| Crystal | Space group | System | Functional | Remark | Result |
|---|---|---|---|---|---|
| Ca$_{2}$TaVO$_{6}$ | P2$_{1}$/m | - | ML-r2SCAN+U | - | shear modulus 96 GPa |
| (012) ScPdGa$_{2}$ surface | Pnma | - | ML-DFT (r2SCAN) | - | work function Φ 4.0 eV |
| Ti$_{4}$InGe | I422 | - | ML-DFT (r2SCAN) | - | bulk elastic modulus 120 GPa |
| Pt$_{3}$Zn | Pm$\bar{3}$m | - | ML-DFT (r2SCAN) | - | electron-phonon resistivity at 300 K 17 uOhm cm |
| amorphous H50W23B13N14 at 2.297 g/cm³ | - | - | ML-DFT (r2SCAN) | a learned potential made the glass | total dielectric constant (electronic + ionic) 12 |
| Sr3ScInSb4 | Cc | at 300 K | ML-r2SCAN+rVV10 | - | lattice thermal conductivity κ$_{pure}$ of isotopically pure material 1.0 W/mK |
| Rb$_{2}$Hg$_{2}$Te$_{3}$ | C2/c | - | ML-r2SCAN+rVV10 | - | bulk elastic modulus 19 GPa |
| CrAsSe | P2$_{1}$3 | at a temperature of 300 K | ML-DFT (r2SCAN) | - | lattice thermal conductivity κ$_{pure}$ of isotopically pure material 22 W/mK |
| OsTi on amorphous SiO2 | - | - | ML-DFT (r2SCAN) | a learned potential made the glass; this method failed a lab check | EWF 3.8 eV |
| amorphous Cr95Sc5 oxynitride with 18% N | - | - | ML-r2SCAN with HSE06's shift | a learned potential made the glass; this method failed a lab check | predicted Tauc band gap 3.5 eV |
| CoGeTeO$_{6}$ | P$\bar{4}$2$_{1}$m | - | ML-DFT (r2SCAN) | - | r2SCAN high-frequency relative permittivity 4.7 |
| RuCd | Fd-3m | (111) surface | ML-DFT (r2SCAN) | - | Cl adsorption energy (r2SCAN) -1.3 eV |
| (0001) NiO surface | P6$_{3}$/mmc | - | ML-DFT (r2SCAN) | - | IP 5.2 eV |
| CsCrF$_{6}$ | R$\bar{3}$ | - | ML-r2SCAN+U | - | formation energy per atom -2.6 eV/atom |
| V$_{4}$InPbO$_{13}$ | Cmc2$_{1}$ | - | ML-r2SCANh | - | formation energy per atom -2.2 eV/atom |
| Fm-3m NiSi2(111) on R-3c AlF3(0001) | - | - | ML-r2SCAN+rVV10 | this method failed a lab check | work of separation 0.6 J/m² |